Estimates for ideal, clean interfaces

| crystal | method | remark | work per unit area to separate the interface into two free surfaces [J/m²] |
|---|---|---|---|
| body-centered cubic Ta (110) on orthorhombic Cr₃C₂ (001) | ML-predicted r²SCAN+rVV10 | - | 5.8 |
| hexagonal Sr (101̄0) on hexagonal BaAgSb (0001) | ML-predicted r²SCAN+rVV10 | this method failed a lab check: work of separation | 0.8 |